Machine-learning estimates, not calculations

{"formula": "P63/mmc Sm(0001) on P3221 CaIr2P2(10-10)", "xc": "ML-predicted r2SCAN+rVV10", "remark": "this method failed a lab check: work of separation", "W_sep [J/m²]": 2.78}
{"formula": "Fm-3m Pt(111) on Pnma Sn2S3(101)", "xc": "ML-predicted r2SCAN+rVV10", "remark": "this method failed a lab check: work of separation", "W_sep [J/m²]": 1.51}